Estimates, from a fitted model

For each compound: ML-estimated atomic volume [Å³]; ML-estimated melting point [K]; ML-estimated bulk modulus [GPa]
HgGaC4N4 21, 440, 17
Na2F 18.3, 840, 25
Fe0.6V0.4 12.0, 1600, 190
Mg0.94Zn0.06F2 [P42/mnm] 10.8, 1500, 100
CaNbF6 18.4, 1200, 30
IC4S2NBrF7 17.8, 320, 8
Ca2Al0.6Ga0.4PbF9 13.2, 1100, 65
AgH4CON2Cl 11.7, 470, 18